formula  method  remark  hole barrier from the first layer into the second layer [eV]
β-Al₀.₅In₀.₂₅Ga₁.₂₅O₃/β-(Al₀.₆₂₅Ga₀.₃₇₅)₂O₃ on β-In₀.₂₅Ga₁.₇₅O₃(2̄01)  an ML model of a dielectric-dependent hybrid with spin–orbit coupling  this method failed a lab check  0.36
SrZrO₃/BaSnO₃ on Ba₀.₅Pb₀.₅SnO₃(001)  an ML model of a dielectric-dependent hybrid with spin–orbit coupling  this method failed a lab check  0.01
BaHf₀.₅Ti₀.₅O₃/LaScO₃ on KNb₀.₇₅Sb₀.₂₅O₃(001)  an ML model of a dielectric-dependent hybrid with spin–orbit coupling  this method failed a lab check  -0.12
LaAl₀.₇₅Y₀.₂₅O₃/SrHfO₃ on Ca₀.₅Pb₀.₅HfO₃(001)  an ML model of a dielectric-dependent hybrid with spin–orbit coupling  this method failed a lab check  0.57